Estimates, from a fitted model

For each compound: ML-estimated static dielectric constant ε_s; ML-estimated fundamental gap [eV]; ML-estimated formation enthalpy [eV/at.]; ML-estimated linear thermal expansion coefficient [ppm/°C]; ML-estimated melting point T_m [K]
Ti0.25Zr0.25Hf0.15Pd0.1Sn0.25O2, 32.5, 2.56, -2.86, 5.7, 1800
Ca3La2N2O20S3, 8.4, 5.46, -2.27, 15.0, 1200
K3Li0.2Na0.8S2O8, 6.6, 7.67, -2.12, 31.4, 1000
MgTiSb2O8, 17.8, 3.51, -2.29, 5.6, 1600
Ba2Tm0.4Yb0.6TaCe0.018O6.036, 30.0, 3.94, -3.55, 8.2, 2600
potassium cesium chromium oxide KCsCr2O7, 6.7, 2.31, -1.95, 27.9, 740
S0.28N0.72O2, 4.29, 3.77, -0.38, 33.0, 260
Ba2InNb0.25Ta0.75Mo0.02O6.06, 28.7, 3.78, -3.00, 8.0, 2300
calcium selenide CaSe2, 11.3, 1.96, -1.49, 16.3, 1400
nickel hafnium oxide Ni2HfO4, 11.9, 3.52, -2.32, 9.4, 2300
manganese iron oxide Mn0.72Fe0.28O, 18.0, 2.98, -1.86, 10.9, 1800
MnCoWO6, 18.8, 1.55, -1.90, 8.4, 1500
CaGaAlSiO6, 10.5, 6.61, -3.14, 7.3, 1800
lanthanum cadmium palladium oxide La2CdPdO6, 20.3, 1.77, -2.39, 10.5, 1800
aluminum cobalt iodide Al3CoI12, 5.1, 2.85, -0.70, 25.2, 550
FeSi1.7Pb0.3O2N2, 10.1, 2.53, -1.64, 4.3, 1700
MoNb2O13SY2, 15.4, 3.28, -2.74, 8.1, 1400
Mg0.15Fe0.85CO3, 8.1, 3.47, -1.68, 11.2, 1200
nickel zirconium niobium oxide NiZrNb2O8, 24.0, 2.91, -2.83, 7.3, 1900
Ba2Sn(GeO4)2, 11.2, 4.32, -2.48, 9.0, 1800
LaHoCo2O5, 24.9, 1.93, -2.67, 12.9, 1800
lead titanium hafnium oxide PbTi0.17Hf0.83O3 [P4mm], 133, 3.70, -2.69, 5.3, 1600
samarium zirconium tantalum oxide SmZrTaO6, 30.1, 4.32, -3.59, 6.7, 2400
lithium vanadium lead oxide LiV3PbO9, 21.1, 2.43, -2.22, 12.1, 1000